Output of a DFT surrogate for possibly hypothetical materials (not calculations):

At the ML-r²SCAN level, a neutral N vacancy in Ti4GaN3 (R-3m) shows a M_tot(with vacancy) − M_tot(pristine) of 0.00 μ_B.
According to ML-r2SCAN, of the electrons alone, at long wavelengths, Cr1 O22 Rb1 S3 V5 (P-1, no. 2) has a refractive index of 2.0.